Neural-network predictions (not calculations)

- I41md TaAs(103) on P21/c Ca3WO6(001): ML-r2SCAN+rVV10 (remark: this method failed a lab check) work of separation 1.27 J/m²
- P63/mmc Ti2GaN(0001) on I-42d SiO2(001), fit 4: ML-r2SCAN+rVV10 (remark: this method failed a lab check) work of separation 3.06 J/m²
- RuGa2(111) [Fddd]/Ag2GeS3(100) [Cmc2_1] interface: ML-r2SCAN+rVV10 (remark: this method failed a lab check) work of separation 1.13 J/m²
- Pbam Ti9Se2(010) on P63/mmc Ru(10-10): ML-r2SCAN+rVV10 (remark: this method failed a lab check) work of separation 3.99 J/m²